Estimated by a model fitted to DFT

formula; space group; case; theory; remark; result
α-aluminium oxide; R-3c, No. 167; Ni_i-Si_O; ML-estimated DFT-HSE06; -; pair binding energy (Si_O (q = -1) + Ni_i (q = 0) ⇌ (Si_O–Ni_i) (q = -1), > 0 is attractive) 1.68 eV
antiferrodistortive strontium titanium oxide; -; Sc_Ti-Fe_Ti; surrogate DFT-HSE06; shallow levels aren't counted; trap level E_t − E_v (0/2-) 0.94 eV
β-trisilicon tetranitride; P63/m, No. 176; vacancy-assisted diffusion of substitutional Br on N sites, triply positive; ML-predicted DFT-HSE06; -; migration barrier 4.89 eV
diamond-cubic carbon; Fd-3m, No. 227; vacancy-assisted diffusion of substitutional As on C sites, singly positive; ML-predicted DFT-HSE06; -; migration barrier 8.93 eV
beta-Ga2O3; C2/m; Ti on Ga's site next to interstitial Co; ML-predicted DFT-HSE06; -; pair binding energy (Ti_Ga (q = 0) + Co_i (q = +1) ⇌ (Ti_Ga–Co_i) (q = +1), > 0 is attractive) 0 eV
indium gallium zinc oxide; P2/m, No. 10; F_O-Ag_Zn, compositionally ordered alloy; ML-estimated DFT-HSE06; -; pair binding energy (Ag_Zn (q = -1) + F_O (q = +1) ⇌ (Ag_Zn–F_O) (q = 0), > 0 is attractive) 0.69 eV
anatase titanium(IV) oxide; -; Si_O-C_Ti; ML-estimated DFT-HSE06; shallow levels aren't counted; trap level E_t − E_v (2+/0) 3.19 eV
α-gallium mononitride; -; Zr_Ga-Ca_Ga; estimated DFT-HSE06; shallow levels aren't counted; trap depth E_c − E_t (1+/0) 3.05 eV
2H-aluminium nitride; -; Re_Al-Mg_Al; estimated DFT-HSE06; shallow levels aren't counted; trap level E_t − E_v (0/1-) 3.83 eV
bixbyite indium sesquioxide; Ia-3, No. 206; Fe_i-F_i; ML-predicted DFT-HSE06; -; pair binding energy (neutral defects, > 0 is attractive) 2.22 eV
rhombohedral yttrium oxide fluoride; R-3m, No. 166; Si diffusing interstitially, net charge +4; surrogate DFT-r2SCAN; -; migration barrier 2.24 eV
monoclinic hafnium dioxide; P21/c, No. 14; Co_i-S_O; ML-estimated DFT-HSE06; shallow levels aren't counted; trap depth E_c − E_t (1-/2-) 0.05 eV
monoclinic zirconium oxide; P21/c, No. 14; O_i-C_O; ML-DFT-HSE06; shallow levels aren't counted; trap depth E_c − E_t (4+/2+) 2.61 eV
h-BN; P63/mmc; Cl on N's site next to Sc on B's site; surrogate DFT-HSE06; -; pair binding energy (Cl_N (q = 0) + Sc_B (q = -1) ⇌ (Cl_N–Sc_B) (q = -1), > 0 is attractive) 1.89 eV
hafnium(IV) silicate; I41/amd, No. 141; Sn_Hf-Sc_Hf; ML-estimated DFT-HSE06; -; pair binding energy (Sc_Hf (q = 0) + Sn_Hf (q = 0) ⇌ (Sc_Hf–Sn_Hf) (q = 0), > 0 is attractive) 0.04 eV
cubic boron monoarsenide; F-43m, No. 216; K_i-Sn_B; ML-predicted DFT-HSE06; -; pair binding energy (neutral defects, > 0 is attractive) -0.04 eV